ML estimates for possibly hypothetical materials (not simulated directly).

YbPdP (P-6m2)
functional: ML-r2SCAN meta-GGA
CIELAB lightness L*: 74

Pr<sub>2</sub>CuSnO<sub>6</sub> (P2<sub>1</sub>/m)
functional: ML-r2SCAN meta-GGA
density of states effective mass of holes: 3.0 m₀

In2AlN3 (R-3m), N on Al's site
functional: ML-r2SCAN with HSE06 band edges
remark: further charges may be stable
E<sub>c</sub> − ε(1−/0): 0.1 eV

Na<sub>4</sub>Sr<sub>2</sub>CaCd<sub>2</sub>O<sub>12</sub> (C2/c)
functional: ML-r2SCAN with spin–orbit coupling
electronic band gap at the r2SCAN+SOC level: 2.4 eV

P63/mmc CuS(0001) on P6322 CaTa4O11(10-12)
functional: ML-r2SCAN+rVV10 with HSE06 band edges
remark: this method failed a lab check
p-type barrier height: 3.6 eV

InGaTe<sub>3</sub> (P6<sub>1</sub>)
functional: ML-r2SCANh, of the electrons alone, at long wavelengths
birefringence: 0.08

Ca4Nb2O9 (Cm)
functional: ML-r2SCAN meta-GGA
IR intensity of the most intense mode: 1765 km/mol

B<sub>12</sub>H<sub>9</sub>BrSe<sub>2</sub>O<sub>2</sub>La (P-1)
functional: ML-r2SCAN+rVV10 shifted to the HSE06 gap
long-wavelength limit of the optical refractive index n<sub>∞</sub>: 2.0

CrV<sub>2</sub>O<sub>2</sub>F<sub>4</sub> (Pmn2<sub>1</sub>)
functional: ML-r2SCAN+U
separation between the lowest conduction band and the next one of the same spin: 0.0 eV

Ca<sub>3</sub>RhGa<sub>2</sub> (C2/c)
functional: ML-r2SCAN meta-GGA
ρ·λ: 28 ×10⁻¹⁶ Ω m²

Th<sub>2</sub>Nb<sub>3</sub>Al<sub>3</sub>Cr<sub>12</sub>Ga (C2/m)
functional: ML-r2SCAN meta-GGA
elastic stiffness constant C<sub>44</sub>: 70 GPa

Sm<sub>2</sub>SiGeO<sub>6</sub> (P2<sub>1</sub>/c)
functional: ML-r2SCAN+U
elastic stiffness constant C<sub>13</sub>: 94 GPa